compound & symmetry & functional & bulk modulus [GPa] \\
\hline
orthorhombic C$_2$GaV$_2$ & Immm & ML-r2SCAN & 194 \\
triclinic AlMnNiO$_8$Sr$_3$ & P$\bar{1}$ & ML-r2SCAN+U & 152 \\
monoclinic Cu$_7$Si$_4$Y$_3$ & C2/m & ML-r2SCAN & 117 \\
orthorhombic B$_3$CY$_2$ & Pmm2 & ML-r2SCAN & 172 \\
La3Mg2Ag & P4/mmm & ML-r2SCAN & 39 \\
orthorhombic EuO$_4$Sr$_3$ & Cmmm & ML-r2SCAN+rVV10 & 98 \\
tetragonal In$_3$Rh$_4$Sc & P4/mmm & ML-r2SCAN & 167 \\
monoclinic F$_4$O$_4$Sn$_3$ & C2/c & ML-r2SCAN+rVV10 & 70 \\
orthorhombic Rh$_6$SnZn$_5$ & Cmmm & ML-r2SCAN & 195 \\
Au4NiIr3 & I4/mmm & ML-r2SCAN & 211 \\
rhombohedral BiRu$_4$Sc$_3$ & R$\bar{3}$m & ML-r2SCAN & 157 \\
tetragonal InSr$_2$Zn$_7$ & P$\bar{4}$m2 & ML-r2SCAN & 54 \\
V2TcZn & Ama2 & ML-r2SCAN & 192 \\
rhombohedral O$_8$Ra$_3$Sb$_2$ & R$\bar{3}$m & ML-r2SCAN & 63 \\
orthorhombic Hf$_2$IrRh & Cmmm & ML-r2SCAN & 206 \\
orthorhombic O$_4$PtSiTl$_2$ & Cmc2$_1$ & ML-r2SCAN+U & 31 \\
trigonal CaF$_2$O$_2$ & P$\bar{3}$m1 & ML-r2SCAN+rVV10 & 28 \\
Heusler GaNi$_2$Ta & - & ML-r2SCAN & 214 \\
tetragonal MoSc$_5$Zn$_4$ & P4/mmm & ML-r2SCAN & 86 \\
monoclinic B$_4$Bi$_2$Ir$_3$Rh$_3$ & P2/m & ML-r2SCAN & 190 \\
orthorhombic CoO$_4$P & Cmcm & ML-r2SCAN+U & 103 \\
tetragonal Ga$_4$Rh$_3$SnSr$_2$ & P$\bar{4}$m2 & ML-r2SCAN & 90 \\
monoclinic Cu$_2$InNbSr$_2$ & C2/c & ML-r2SCAN & 44 \\
cubic Al$_2$Ta$_5$V & Fd$\bar{3}$m & ML-r2SCAN & 179 \\
CaIn6P4 & P-6m2 & ML-r2SCAN & 56 \\
orthorhombic AlPd$_8$Sn$_7$Y$_6$ & Immm & ML-r2SCAN & 104 \\
hexagonal Cr$_3$IrRhTi$_3$ & P$\bar{6}$ & ML-r2SCAN & 165 \\
hexagonal Ru$_3$SiTa$_2$ & P6$_3$/mmc & ML-r2SCAN & 269 \\
monoclinic AlGaLa$_4$ & C2/m & ML-r2SCAN & 36 \\
orthorhombic Au$_4$BaSr & Immm & ML-r2SCAN & 53 \\
orthorhombic As$_3$GaV$_{12}$ & Pmmm & ML-r2SCAN & 202 \\
hexagonal AgAsSr & P$\bar{6}$2m & ML-r2SCAN & 58 \\